## monoclinic In3Al2Co4 (C2/m, monoclinic)
ML-r2SCAN+rVV10 results
Im ε_inter at ħω = 1 eV: 33.0

## orthorhombic Sc3BC3 (Cmcm, orthorhombic)
ML-r2SCAN meta-GGA results
elastic modulus c11: 259 GPa

## (010) monoclinic LaAsO4 surface (P21/c, monoclinic)
ML-r2SCAN meta-GGA results
occupied surface-state level above the bulk VBM: 0.211 eV

## orthorhombic BiO2Br (Pnna, orthorhombic)
ML-r2SCAN meta-GGA results
density-of-states mass m_d* for holes: 3.72 m0